Predictions of a model fitted to DFT for known or invented materials (not simulated directly):

ML-r²SCAN gives Al1 P3 Sr3 in I222, orthorhombic a shear modulus G of 29.4 GPa.
ML-r²SCAN gives vanadium diboride on a cadmium telluride (110) substrate an interfacial energy per unit area (γ_int) of 1.75 J/m2.
ML-HSE06 + spin-orbit coupling predicts that an indium arsenide/In0.1875Al0.375Ga0.4375Sb heterostructure on GaSb(001) (remark: this method failed a lab check) has a conduction band offset of In0.1875Al0.375Ga0.4375Sb with respect to InAs of 1.23 eV.
ML-r2SCAN, from the Fermi surface gives C1 Co1 Mg2 in R-3m, rhombohedral an average plasma frequency ω_p of 3.49 eV.
ML-r2SCAN+rVV10 with HSE06 band edges predicts that a film of osmium (0001) on magnesium carbonate (10−14) has a Schottky barrier height for electrons of 2.91 eV.
ML-r²SCAN gives Mg2 O5 Ra1 Ti1 in Immm, orthorhombic a static dielectric constant κ of 31.7.
ML-r²SCAN predicts that C6 Mg6 S5 Se4 Zr9 in P63/mmc, hexagonal has an estimated energy gap of 0.00 eV.
ML-HSE gives Cs8Rb8Mg4SbP7 in Cm an estimated energy gap of 1.18 eV.
ML-r²SCAN predicts that Ag1 Cr2 O8 Tl1 in P1, triclinic has an electron effective mass m* of 2.72 m₀.
ML-r2SCAN+rVV10 predicts that the (0001) face of Ni1 Se6 V2 in P-3m1, trigonal has a WF of 5.57 eV.
ML-r²SCAN predicts that Hf/Sn site exchange in Hf2 P1 Sn1 in P63/mmc, hexagonal (charge: 0) has a site-exchange energy for two neighboring atoms of 4.06 eV.
ML-r²SCAN predicts that the (0001) face of Bi1 Ir1 Na2 O6 in P-31c, trigonal has an E_vac − E_VBM of 5.05 eV.
ML-HSE06 + spin-orbit coupling predicts that a gallium phosphide/AlP0.25As0.75 heterostructure on Ge(110) (remark: this method failed a lab check) has a valence band offset of GaP with respect to AlAs0.75P0.25 of 0.32 eV.
ML-r2SCAN+rVV10 predicts that amorphous Si70Co30 oxide (remark: a learned potential made the glass) has a material density of 2.76 g/cm³.
ML-r2SCAN+rVV10 gives amorphous Si80Ge13B7 oxide (remark: a learned potential made the glass) an E_form of -2.78 eV atom⁻¹.
ML-r2SCAN with HSE06 band edges gives Mg2Y on Si(110) (remark: this method failed a lab check) a Schottky barrier height for electrons of 0.35 eV.